Estimates from a network trained on simulations for possibly hypothetical materials

[ML-r2SCAN] Pd3Cu2Ag3 (Immm): B_0 = 144 GPa
[ML-r2SCAN] triclinic YMn4Ga6Ir2Rh7 (No. 2): B_0 = 171 GPa
[ML-r2SCAN] tetragonal Ba2Pd3Sn4Ge (No. 115): B_0 = 69 GPa
[ML-r2SCAN] monoclinic CsPaGeO5 (No. 15): B_0 = 69 GPa
[ML-r²SCAN+rVV10] triclinic C25H35NO4 (No. 1): B_0 = 11.7 GPa
[ML-r²SCAN+rVV10] rhombohedral LaYSbTe (No. 160): B_0 = 62 GPa
[ML-r2SCAN] trigonal CaScNi2Ge2 (No. 164): B_0 = 91 GPa
[ML-r2SCAN] tetragonal Cu2AlS4 (No. 121): B_0 = 53 GPa
[ML-r2SCAN] Ra4Zr3TiO12 (I-4): B_0 = 148 GPa
[ML-r2SCAN] Al4Pt3Ge (Pmm2): B_0 = 149 GPa
[ML-r2SCAN] orthorhombic Pd5Al2 (No. 72): B_0 = 166 GPa
[ML-r2SCAN] orthorhombic NiMoIrPd (No. 71): B_0 = 275 GPa